We used a machine-learned model to estimate what the named method would give for every value below; these are not calculations or measurements. Some random noise has been added.

Estimated interfacial dopant segregation energy for N at an interstitial site at the interface of SiGe(001) with an overlayer of NbIr (remark: an idealized interface) (ML-estimated r2SCAN): -2.5 eV.
The predicted segregation energy (minimum dopant energy over interface sites minus its energy within the semiconductor) for substitutional B on the Ge site at the plane of contact between amorphous La0.6Al0.4O1.5 and Ge(001) (remark: an idealized interface; a learned potential made the glass), using ML-estimated r2SCAN, is -2.19 eV.
In this work, the segregation energy (negative when the best interface site is more stable than a site inside the semiconductor) for a single Na interstitial at an interface site in the amorphous Sc0.9Hf0.1O1.55/Si(001) stack (remark: an idealized interface; a learned potential made the glass) at the ML-estimated r2SCAN level is about -3.3 eV.
We report the ML-estimated r2SCAN bulk-to-interface segregation energy for N on a host lattice site placed at the CaGe (CrB type)-on-SiGe(001) interface (remark: an idealized interface) as -0.79 eV.
The ML-estimated r2SCAN functional places the dopant segregation energy (positive if the dopant prefers the semiconductor interior to every interface site) for amorphous Si0.7Ge0.3O2 on Si(001) with a single Mo interstitial at the interface (remark: an idealized interface; a learned potential made the glass) at -0.1 eV.
The short answer is that the ML-estimated r2SCAN interfacial dopant segregation energy for the Cr interstitial sitting between the TiPt3 (relaxed from COD 1539263) film and the Si(111) surface (remark: an idealized interface) is -1.8 eV.
